Learned estimates of DFT results for possibly hypothetical materials:

## Fe6O7 (P1), vacancy-mediated O self-diffusion, ion charge: 2, path: the easiest
ML-HSE06 on a learned potential's paths results
barrier height for migration: 0.76 eV